## amorphous Sb52Al26La22 oxynitride with 6% N
ML-DFT (r2SCAN) results
remark: a learned potential made the glass
ΔEf: -2.40 eV per atom

## magnesium palladium silicide (Mg4Pd3Si20) (Pm-3n)
ML-DFT (r2SCAN) results
estimated bandgap energy: 0.00 eV

## 6H-SiC(0001) with an YGa6 overlayer
ML-r2SCAN with HSE06 band edges results
remark: this method failed a lab check
Ec − EF at the interface: 0.91 eV

## monolayer PtTe2 on Cd(10-10)
ML-r2SCAN+rVV10 results
unrelaxed interfacial cleavage energy: 0.52 J/m2

## intermetallic Co2Rh9Ir (P4/mmm)
ML-DFT (r2SCAN) results
E_form: 0.03 eV per atom

## praseodymium titanium oxide (Pr3Ti2O7) (Fmmm)
ML-r2SCAN+U results
shear modulus: 71 GPa

## (11-20) Zn4CuAsS3 surface (P63/mmc)
ML-DFT (r2SCAN) results
surface energy σ: 0.44 J/m2

## InGaS3 (C2/m), temperature: 300
ML-DFT (r2SCAN) results
r2SCAN-BTE orientationally averaged lattice thermal conductivity at 300 K in the isotopically pure limit: 4.3 W m⁻¹ K⁻¹

## ML α-In2Se3 (octahedral In down) in contact with Cu(111)
ML-r2SCAN+rVV10 with HSE06 band edges results
remark: this method failed a lab check
Ec − EF at the interface: -0.49 eV

## intermetallic TiNb2Sn (P3m1)
ML-DFT (r2SCAN) results
unscreened plasma frequency: 2.91 eV

## lanthanum scandium nickel germanide (LaSc2Ni2Ge4) (P4/mmm)
ML-r2SCAN+rVV10, from the Fermi surface results
average plasma frequency ωp: 3.13 eV

## barium strontium arsenide (Ba2Sr3As4) (P21/c), C-on-As substitution (C_As)
ML-hybrid DFT (HSE06) results
remark: further charges may be stable
(+1/0) donor level above the valence band: 0.61 eV

## TlBa2TaO6 (Fm-3m)
ML-DFT (r2SCAN) results
electron effective mass: 0.47 m_0

## yttrium scandium indium selenide (YSc2In3Se6) (C2/m), Mo-on-Sc substitution (Mo_Sc)
ML-r2SCAN+rVV10 with HSE06 band edges results
remark: further charges may be stable
(0/-1) acceptor level above the valence band: 0.22 eV

## Ti(0001)/B-ended aluminium diboride-structured TiB2(0001)
ML-r2SCAN+rVV10 results
remark: this method failed a lab check
W_sep: 6.59 J/m2

## Tl24OS7F8 (P31m)
ML-GW (G0W0@HSE06) results
estimated bandgap energy: 1.94 eV

## W3Ti/a-Al2O3 interface, interfacial oxygen 2 nm⁻²
ML-DFT (r2SCAN) results
remark: a learned potential made the glass
work of separation with slabs frozen at the interface geometry: 2.61 J/m2

## (10-10) Pa3C2As surface (P63/mmc)
ML-DFT (r2SCAN) results
surface energy σ: 1.42 J/m2

## potassium promethium niobium oxide (K2Pm2Nb2O7) (P212121)
ML-r2SCAN+rVV10 results
shear modulus: 61 GPa

## SrPb2O3 (Pnma)
ML-r2SCAN, with HSE06's ε∞ results
static k value: 11.9

## SrAg5Sn7BiSb3 (P2/m)
ML-hybrid DFT (HSE06) results
estimated bandgap energy: 0.00 eV

## amorphous Hf77Ba18Mg5 oxide
ML-r2SCAN+rVV10 results
remark: a learned potential made the glass
energy of formation: -3.66 eV per atom

## amorphous Se-Ge-S (32 at.% Ge and 26 at.% S, balance Se)
ML-DFT (r2SCAN) results
remark: a learned potential made the glass
static dielectric constant ε0: 7.29

## lead zirconium titanium oxide (Pb2ZrTiO6) (Cc)
ML-DFT (r2SCAN) results
static k value: 94

## barium copper oxide (BaCu2O4) (P4/mbm)
ML-r2SCAN+U results
electron effective mass: 2.57 m_0

## Cu2InGaTe4 (I-4), Zn on Ga's site
an ML model of the study of a defect (r2SCAN+rVV10, against HSE06's band edges, with one trapped carrier's self-interaction removed) results
remark: further charges may be stable
ΔEf of the defect at midgap under optimal growth conditions for its formation: -0.17 eV

## amorphous silicon aluminum strontium oxide (Al/(Si+Al+Sr) = 0.35, Sr/(Si+Al+Sr) = 0.13)
ML-DFT (r2SCAN) results
remark: a learned potential made the glass
ΔEf: -3.07 eV per atom

## C14H11BrClNO (P-1)
ML-r2SCAN+rVV10 results
E_form: -0.08 eV per atom

## intermetallic GaTa6Hg3 (P21/m)
ML-DFT-LDA results
shear modulus: 43.3 GPa

## AlTlSeSO8 (P21)
ML-hybrid DFT (HSE06) results
high-frequency dielectric constant: 2.82

## (001) TaTl2VCr4Se12 surface (P2/m)
ML-r2SCAN+rVV10 results
surface energy σ: 0.19 J/m2

## C13H14OS (P-1), neutral S vacancy (V_S), sulfur-rich environment
ML-DFT (r2SCAN) results
defect formation enthalpy ΔHf: 1.03 eV